Surrogate-model predictions

We ran ML-DFT-HSE06 on the (Cu_i–Fe_i) defect complex in m-HfO2 and found that its pair binding energy ((Cu_i-Fe_i)⁺² from Cu_i⁺¹ + Fe_i⁺¹, isolated defects minus complex) is 0.11 eV.
When the (Ag_C–Co_i) defect complex in 4H-SiC is calculated with surrogate DFT-HSE06, the pair binding energy (neutral defects, isolated defects minus complex) is 2.92 eV.